Surrogate-model predictions

Formula & Theory & Work of separation [J/m²] \\
\hline
R-3m Cs2O(0001) on I4/mcm KN3(100) & ML-estimated r2SCAN+rVV10 & 0.2 \\
copper selenophosphate (010) (Pmn2$_{1}$) on CaGa$_{2}$As$_{2}$(10$\bar{1}$4) (R$\bar{3}$m) & ML-estimated r2SCAN+rVV10 & 0.6 \\